Machine-learning estimates, not calculations

surrogate r2SCAN+rVV10 gives a film of VNi<sub>3</sub> (001) (I4/mmm) on Co<sub>2</sub>B (101) (I4/mcm) a work of separation (WoS) of 5.7 J m⁻².